an ML model of a dielectric-dependent hybrid with spin–orbit coupling gives the interface of SrₓPb₁₋ₓZrO₃ (x = 0.5) with LaAlₓLu₁₋ₓO₃ (x = 0.25) on a (001) LaYO₃ substrate (remark: this method failed a lab check) a conduction band offset (second layer relative to the first layer) of 1.7 eV.
ML-r2SCAN+rVV10 with HSE06 band edges predicts that a TaN(100) contact to ML MoSSe (Se side down) (remark: this method failed a lab check) has an n-type barrier height of 0.5 eV.
ML-r2SCAN+rVV10 gives SnCa₂SbP (Pm) an estimated energy gap of 0.0 eV.
ML-r²SCAN predicts that Cd₈Mg₈O₁₅S (P1) has a K_0 of 127 GPa.
ML-r2SCAN, quasi-harmonic to first order gives TiPtCuZn (Cm) a r²SCAN orientation-averaged coefficient of linear thermal expansion at room temperature of 12 ppm/K.
ML-r2SCAN+rVV10 gives Sr₄As₂O(101) (I4/mmm) covered by CuAlS₂(110) (I-42d) (remark: this method failed a lab check) a work of separation of 1.0 J m-2.
ML-r²SCAN gives non-crystalline Ta-doped SiO₂ (15 cation % Ta) (remark: a learned potential made the glass) a formation energy E_f of -2.9 eV/atom.
ML-r²SCAN predicts that RuWTa₁₄ (Cmmm) has a K_0 of 217 GPa.
ML-r²SCAN predicts that Ni and Zr on each other's sites in ZrNi3 (P63/mmc) (charge: 0) has an antisite pair formation energy (nearby sites) of 3.5 eV.
ML-r²SCAN predicts that In₂ZrSc₄ (P-1) has a modulus of rigidity (G) of 37 GPa.
ML-r²SCAN gives a neutral W vacancy in W2ReB6 (Cmcm) (W-rich) a defect formation energy of 3.1 eV.
ML-r²SCAN predicts that Ni₄Hf₃Lu₂ (P-3m1) has an estimated energy gap of 0.0 eV.
ML-r²SCAN gives Sc5NbSb5IrO20 (Cmmm) (at 300 K) a lattice thermal conductivity κ_l in the absence of isotopic disorder of 5 W/(m K).
ML-r²SCAN gives the (10-11) surface of ScInO3 (P63/mmc) (from the bulk band edges) an IP of 5.5 eV.
ML-HSE06 predicts that Al₂Ta₁₂Ba₆O₁₉ (P-3) has an estimated energy gap of 0.1 eV.
ML-r²SCAN predicts that AlNaBaF₆ (P-31c) has an effective mass of a hole (m*_h) of 17 m0.
ML-r2SCAN+rVV10 gives Pb₄Bi₂Ca₆Se₇ (I-4) a modulus of rigidity (G) of 24 GPa.
ML-HSE06 predicts that InSbS₄ (I-4) has an estimated energy gap of 2.7 eV.
ML-HSE06 gives AgPdF5 (Immm) an estimated energy gap of 0.1 eV.
ML-r²SCAN gives the (0001) W₇In₈Se₁₅S₇ surface (P3) a surface energy σ of 0.0 J m-2.
ML-r2SCAN with hybrid band edges gives amorphous Tm0.6Mg0.4O1.3 on Ge (remark: a learned potential made the glass; this method failed a lab check; 4f levels left out) a ΔE_c (insulator relative to the semiconductor) of 2.6 eV.
ML-r2SCAN+rVV10 gives a NbS₂ contact to ML MoSSe (S side down) an unrelaxed W_sep of 0.3 J m-2.
ML-r²SCAN gives ZnPd₅Sc₆ (Cmmm) a plasma frequency of 5.2 eV.
ML-HSE06 gives Cd₂Rb₂₁K₃O₃₂ (I-42m) a high-frequency relative permittivity of 2.5.